# Approximate values from a learned model for real and hypothetical materials (not simulated directly)

Ta₂IrH₃ (Pna2₁) / ML-r2SCAN / shear modulus G 84 GPa